Estimates from a network trained on simulations for materials that may not exist (not first-principles results)

compound  space group  method  C11 [GPa]
MgGeF6  R-3  ML-r2SCAN  72
ordered CsReMo0.75W0.25O7  Pc  ML-r²SCAN+U  40
W4Cr5  I4/mmm  ML-r2SCAN  412
In2Ni7  C2/m  ML-r2SCAN  274
Li2MnMoO4  Pmn2_1  ML-r²SCAN+U and HSE06  213
La2NiVZn  P2_1/m  ML-r2SCAN  75
SrLa6Sn2  P4/mmm  ML-r2SCAN  60
Ba3Mg9Zn2  Immm  ML-r2SCAN  44